Estimated by a model fitted to DFT

When a Pnma PtSi (011)/P6<sub>3</sub>/mmc La (0001) stack is calculated with ML-predicted r²SCAN+rVV10, the work of separation is 3.05 J/m².
When a Pm-3n Nb<sub>3</sub>Sn (111)/P4<sub>2</sub>/nmc ZrO<sub>2</sub> (101) stack is calculated with ML-predicted r²SCAN+rVV10 (remark: this method failed a lab check: work of separation), the work of separation is 1.78 J/m².